Surrogate-model predictions

polar orthorhombic HfO2, nearest-neighbor pair of interstitial Co and W replacing a Hf atom / ML-estimated HSE06 / binding energy (positive if they attract) (W_Hf(-2) + Co_i(-1) → W_Hf–Co_i(-3)) 1.29 eV
corundum (Al2O3), Be_Al-Cl_O complex / ML-predicted HSE06 (remark: shallow levels aren't counted) / E_C − ε(+3/+2) 8.07 eV
4H-SiC in P63mc, substitutional O on the Si site and one N atom in an interstitial position on neighbouring sites / ML-predicted HSE06 (remark: shallow levels aren't counted) / thermodynamic charge transition level (+1/0) from the valence band 1.23 eV
wurtzite GaN, 1NN complex of Li occupying one Ga site with Mo substituting for Ga / surrogate HSE06 (remark: shallow levels aren't counted) / transition level above valence band (0/-1) 2.44 eV